Estimates, from a fitted model

# ML-estimated melting point [K]; ML-estimated average atomic volume [Å³ per atom]; ML-estimated Debye temperature θ_D [K]
LiSeHfN = 1900 15.55 340
BaTaF7 = 928 14.41 260
Mo3F7 (Cmce) = 928 13.97 270
SOF2 = 164 16.27 160
Ag4Al5Tb = 1252 17.90 320
ErSi2 = 1668 17.62 330
CaGa12 = 599 18.97 260
ScFe = 1512 16.26 390
MoGe = 1830 15.20 480
TeBr = 477 33.5 140
AlCrFeSe4 = 1278 21.0 250
TiAg2 = 1330 16.91 280
F3OP = 300 14.65 240
GdP2SCl7 = 532 26.7 180
AlPtSi = 1485 15.87 310
GaSb0.43P0.57 = 1160 23.5 350